* Nb3MoAs4P2O24 [P4/mmm]: ML-r²SCAN+U shear modulus of elasticity 56 GPa
* Ho2MgSn2 [P4/mbm]: ML-PBEsol shear modulus of elasticity 45.0 GPa
* Tl2YAcS4 [P2/m]: ML-r²SCAN+rVV10 shear modulus of elasticity 23.8 GPa
* Sr3CoTaO7 [Aea2]: ML-r²SCAN+U shear modulus of elasticity 75 GPa
* TaNb2Co6Ir [P4_2/mmc]: ML-r2SCAN shear modulus of elasticity 99 GPa
* Ag3LiHf11Te24 [P-1]: ML-r²SCAN+rVV10 shear modulus of elasticity 17.1 GPa
* Ca2Ti3Si5H5 [P-3]: ML-r²SCAN+rVV10 shear modulus of elasticity 61 GPa
* Sc2Zn2GaCu4 [I4mm]: ML-r2SCAN shear modulus of elasticity 43.9 GPa
* Y3Ga9Ir2Rh2 [R3m]: ML-r2SCAN shear modulus of elasticity 62 GPa
* Ca2Sc2Nb2ZnCoO12 [P-1]: ML-r2SCAN shear modulus of elasticity 71 GPa
* Sc3CoBiP2 [R-3m]: ML-r²SCAN+D4 shear modulus of elasticity 48.9 GPa
* WMo2O8 [P-1]: ML-PBEsol shear modulus of elasticity 37.0 GPa
* H32C30S3I3N5 [Cmc2_1]: ML-r2SCAN shear modulus of elasticity 3.86 GPa
* GaTiN2 [R-3m]: ML-r²SCAN+rVV10 shear modulus of elasticity 143 GPa
* Y2Ni3IrSi4 [P4mm]: ML-r2SCAN shear modulus of elasticity 77 GPa
* Nb4AuC3 [P6_3/mmc]: ML-LDA shear modulus of elasticity 116 GPa
* Fe4CoPd3 [Im-3m]: ML-r2SCAN shear modulus of elasticity 62 GPa
* CdAgCu2O4 [C2/m]: ML-r²SCAN+U shear modulus of elasticity 27.2 GPa
* Ca3CuIn3Si2 [P-62m]: ML-r2SCAN shear modulus of elasticity 44.6 GPa
* BaHfPd2Ga2 [R3m]: ML-r2SCAN shear modulus of elasticity 23.3 GPa
* Ba4SiBi2Rh [P-3m1]: ML-r2SCAN shear modulus of elasticity 10.6 GPa
* SrY3Au2 [Pmc2_1]: ML-r2SCAN shear modulus of elasticity 19.9 GPa
* YNi2Co5Ge2 [Cmmm]: ML-r2SCAN shear modulus of elasticity 74 GPa
* TlCu3O2 [Cmce]: ML-r²SCAN+U shear modulus of elasticity 7.9 GPa